Estimated by a model fitted to DFT

{"compound": "quartz (SiO2)", "space_group": "P3221, #154", "system": "complex formed by interstitial vanadium and a substitutional Ag impurity at the Si site", "method": "surrogate HSE06", "binding energy (neutral pair from neutral constituents, > 0 is attractive) [eV]": 8.02}
{"compound": "zinc-blende ZnSe", "space_group": "F-43m", "system": "Mg on Zn's site next to Mo on Zn's site", "method": "surrogate HSE06", "binding energy (Mg_Zn⁰ + Mo_Zn⁰ → (Mg_Zn–Mo_Zn)⁰, > 0 is attractive) [eV]": 0.12}
{"compound": "4H-SiC", "space_group": "P63mc, #186", "system": "W_i diffusion, 2+ charge state", "method": "ML-HSE06", "migration barrier [eV]": 2.54}
{"compound": "bixbyite Y2O3", "space_group": "Ia-3, #206", "system": "As–vacancy pair moving on the Y sublattice, 1- charge state", "method": "surrogate r²SCAN", "migration barrier [eV]": 2.79}
{"compound": "rhombohedral YOF", "space_group": "R-3m, #166", "system": "Fe_i diffusion, 2+ charge state", "method": "ML-r²SCAN", "migration barrier [eV]": 1.57}
{"compound": "zincblende GaP", "system": "Sr-In pair (Sr_Ga–In_Ga)", "method": "ML-estimated HSE06", "remark": "shallow levels aren't counted", "trap level E_t − E_v (+/0) [eV]": 0.07}
{"compound": "ZrHfO4", "space_group": "Pc, #7", "system": "Co-C pair (Co_i–C_O), chemically ordered alloy", "method": "ML-predicted HSE06", "binding energy (C_O⁰ + Co_i⁺ → (C_O–Co_i)⁺, > 0 is attractive) [eV]": 1.46}
{"compound": "monoclinic HfO2", "space_group": "P21/c, #14", "system": "Ni-F pair (Ni_i–F_O)", "method": "ML-estimated HSE06", "remark": "shallow levels aren't counted", "trap level E_t − E_v (+/0) [eV]": 4.98}
{"compound": "2H-WSe2", "space_group": "P63/mmc", "system": "Na on W's site next to Nb on W's site", "method": "estimated HSE06", "remark": "shallow levels aren't counted", "trap level E_t − E_v (0/−) [eV]": 0.43}
{"compound": "diamond cubic Si", "system": "N-Zn pair (N_i–Zn_Si)", "method": "ML-predicted HSE06", "remark": "shallow levels aren't counted", "trap level E_t − E_v (0/−) [eV]": 0.48}
{"compound": "β-Si3N4", "space_group": "P63/m", "system": "Fe on Si's site next to Mg on Si's site", "method": "ML-estimated HSE06", "binding energy (Fe_Si⁰ + Mg_Si⁻ → (Fe_Si–Mg_Si)⁻, > 0 is attractive) [eV]": 0.74}
{"compound": "rhombohedral TaLiO3", "space_group": "R3c, #161", "system": "N–vacancy pair moving on the O sublattice, 1- charge state", "method": "surrogate r²SCAN", "migration barrier [eV]": 3.32}
{"compound": "zincblende CdTe", "space_group": "F-43m, #216", "system": "Ti_i diffusion, 2+ charge state", "method": "estimated r²SCAN", "migration barrier [eV]": 0.98}
{"compound": "diamond-cubic Ge", "system": "Fe-Zn pair (Fe_i–Zn_Ge)", "method": "estimated HSE06", "binding energy (neutral pair from neutral constituents, > 0 is attractive) [eV]": 1.51}
{"compound": "zinc-blende SiGe", "space_group": "F-43m", "system": "interstitial Cu next to interstitial Li, an ordered alloy", "method": "estimated HSE06", "remark": "shallow levels aren't counted", "trap level E_t − E_v (2+/0) [eV]": 0.59}
{"compound": "m-ZrO2", "system": "complex formed by interstitial vanadium and interstitial vanadium", "method": "ML-estimated HSE06", "remark": "shallow levels aren't counted", "trap level E_t − E_v (+/0) [eV]": 3.98}
{"compound": "zinc-blende InP", "space_group": "F-43m", "system": "Ge on In's site next to interstitial C", "method": "ML-predicted HSE06", "binding energy (Ge_In⁺ + C_i⁻ → (Ge_In–C_i)⁰, > 0 is attractive) [eV]": 0.86}
{"compound": "α-quartz GeO2", "space_group": "P3121, #152", "system": "Pd_i diffusion, 1+ charge state", "method": "estimated HSE06", "migration barrier [eV]": 0.45}
{"compound": "rhombohedral AlLaO3", "space_group": "R-3c, #167", "system": "Sn-Si pair (Sn_La–Si_Al)", "method": "estimated HSE06", "binding energy (neutral pair from neutral constituents, > 0 is attractive) [eV]": 1.93}
{"compound": "2H-MoS2", "space_group": "P63/mmc, #194", "system": "Zr-Zr pair (Zr_Mo–Zr_Mo)", "method": "surrogate HSE06", "binding energy (p-type limit, E_F = E_v, > 0 is attractive) [eV]": -0.42}
{"compound": "wurtzite AlN", "space_group": "P63mc", "system": "Sn on Al's site next to interstitial Mn", "method": "surrogate HSE06", "binding energy (Sn_Al⁰ + Mn_i⁰ → (Sn_Al–Mn_i)⁰, > 0 is attractive) [eV]": 0.87}
{"compound": "periclase (MgO)", "system": "Se-Al pair (Se_O–Al_Mg)", "method": "ML-predicted HSE06", "binding energy (p-type limit, E_F = E_v, > 0 is attractive) [eV]": -0.81}
{"compound": "ZnTe", "space_group": "F-43m", "system": "Mg migration by the interstitial mechanism, zinc-blende, charge 0", "method": "estimated r²SCAN", "migration barrier [eV]": 1.02}
{"compound": "alpha-Al2O3", "space_group": "R-3c", "system": "C on O's site next to a vacancy of Al", "method": "ML-HSE06", "remark": "shallow levels aren't counted", "trap level E_t − E_v (3−/4−) [eV]": 5.44}
{"compound": "InGaZnO4", "space_group": "P2/m", "system": "F on O's site next to interstitial Mn, an ordered alloy", "method": "surrogate HSE06", "binding energy (neutral pair from neutral constituents, > 0 is attractive) [eV]": 0.16}
{"compound": "C", "space_group": "Fd-3m", "system": "B on C's site next to interstitial H", "method": "ML-HSE06", "remark": "shallow levels aren't counted", "trap level E_t − E_v (−/2−) [eV]": 5.05}
{"compound": "wurtzite GaN", "system": "C-O pair (C_i–O_N)", "method": "estimated HSE06", "remark": "shallow levels aren't counted", "trap level E_t − E_v (+/0) [eV]": 2.09}
{"compound": "tetragonal TiSrO3", "system": "Mo-In pair (Mo_Sr–In_Sr)", "method": "ML-HSE06", "remark": "shallow levels aren't counted", "trap level E_t − E_v (2+/+) [eV]": 3.12}
{"compound": "zircon-type ZrSiO4", "system": "vacancy-Zn pair (V_Si–Zn_Zr)", "method": "ML-estimated HSE06", "remark": "shallow levels aren't counted", "trap level E_t − E_v (0/−) [eV]": 1.24}
{"compound": "zinc-blende GaAs", "space_group": "F-43m", "system": "Sr on Ga's site next to Y on Ga's site", "method": "ML-estimated HSE06", "remark": "shallow levels aren't counted", "trap depth E_c − E_t (+/0) [eV]": 1.28}
{"compound": "beta-Ga2O3", "space_group": "C2/m", "system": "Ti on Ga's site next to interstitial N", "method": "ML-predicted HSE06", "binding energy (Ti_Ga⁺ + N_i⁻ → (Ti_Ga–N_i)⁰, > 0 is attractive) [eV]": 1.13}
{"compound": "rutile SnO2", "space_group": "P42/mnm, #136", "system": "Li-Zn pair (Li_i–Zn_Sn)", "method": "ML-estimated HSE06", "binding energy (n-type limit, E_F = E_c, > 0 is attractive) [eV]": 1.45}